Calculated results with some random noise added

At the approximate HSE06 level, S interstitial in charge state +2 in ZnO (wurtzite) shows a migration barrier (within the (0 0 1) plane) of 0.98 eV.
At the approximate HSE06 level, the Zn_Al substitutional defect adjacent to the Zr_Al substitutional defect in α-Al2O3 in R-3c (remark: Zn_Al–Zr_Al(-3) has rearranged away from the named sites; some electrons of Zn_Al–Zr_Al(-3) may be the host's own) shows a binding energy (positive if they attract) (Zn_Al(-1) + Zr_Al(-1) + e⁻ → Zn_Al–Zr_Al(-3)) of -0.07 eV.
According to approximate HSE06, substitutional C on the Si site in the first coordination shell of the H_i defect in 3C-SiC has a neutral complex dissociation energy of 2.28 eV.
According to approximate r2SCAN, Be migration by the interstitial mechanism in Si3N4 in P63/m (β-phase, charge +2) has a migration barrier (along [0 0 1]) of 0.31 eV.
According to approximate HSE06, the nearest-neighbour configuration of Ca at a site normally held by Ga and B occupying one Ga site in wurtzite GaN has a transition level for 0/-1 relative to the VBM of 1.45 eV.
At the approximate HSE06 level, Cl on O's site next to Ti on Ga's site in β-Ga2O3 in C2/m shows a E_B (neutral) of -0.25 eV.
According to approximate HSE06, the C_O-N_O pair in baddeleyite-type HfO2 (remark: C_O–N_O(+7) may not be converged; the host may rearrange around C_O–N_O(+5); a level of C_O–N_O may be missing) has a transition level above valence band (+7/+5) of 0.14 eV.
At the approximate HSE06 level, Al in place of one Zr atom next to Ge on the Zr site in monoclinic ZrO2 shows a binding energy of the -1 complex of -0.28 eV.
At the approximate HSE06 level, Hf on Y's site next to Si on Y's site in bixbyite Y2O3 shows a charge transition level (+2/0) below the conduction band minimum of 1.45 eV.
At the approximate r2SCAN level, Mn(Nb) diffusing via V(Nb) in bcc Nb shows a diffusion barrier (in all three dimensions) of 0.67 eV.
According to approximate HSE06, one Al atom in place of a host La atom in the first coordination shell of Y substituting for La in hexagonal La2O3 has a binding energy (positive if they attract) (between neutral defects) of 0.6 eV.
According to approximate r2SCAN, mobile interstitial Sn with charge +4 in LiTaO3 in R3c (rhombohedral) (remark: In r2SCAN the search met a form with two or more host atoms on other elements' sites, 2.0 eV under the path's top) has an activation energy for migration (in all three dimensions) of 4.33 eV.
At the approximate HSE06 level, a complex of an empty Si lattice site and C on the Si sublattice at nearest-neighbour separation in SiGe, ordered as zinc blende (the real alloy is random) (remark: C_Si–v_Si(0) can rearrange into a lower defect; C_Si–v_Si can rearrange into a lower defect; C_Si(0) can rearrange into a lower defect) shows a binding energy with pair and constituents neutral of 0.27 eV.
At the approximate HSE06 level, Sn replacing a Si atom paired with substitutional Zn on the Si sublattice in diamond cubic Si in Fd-3m shows a complex binding energy for total charge -2 of -0.17 eV.
According to approximate r2SCAN, C on O moving with a neighbouring V_O carrying total charge 0 in rutile SnO2 (unpaired electrons: 2) (remark: At the lowest form or the saddle a carrier is only weakly bound, and spreads over much of the supercell) has a migration enthalpy (along [0 0 1]) of 2.14 eV.
According to approximate HSE06, F at a site normally held by O paired with C occupying one O site at nearest-neighbour distance in HfZrO4 in Pc (an ordered alloy) (remark: the host may rearrange around C_O–F_O(+7); C_O–F_O(+7) may not be converged; the host may rearrange around C_O(+6); C_O(+6) may not be converged) has a binding energy (positive if they attract) (C_O(+6) + F_O(+1) → C_O–F_O(+7)) of -1.41 eV.